Calculated results with some random noise added

## m-hafnia, Y–Ba defect pair (Y_Hf–Ba_Hf)
approximate HSE06 results
remark: the host may rearrange around Ba_Hf–Y_Hf(+2); Ba_Hf–Y_Hf(0) has rearranged away from the named sites; the host may rearrange around Ba_Hf–Y_Hf(0)
(2+/0) transition level above the valence band: 0.06 eV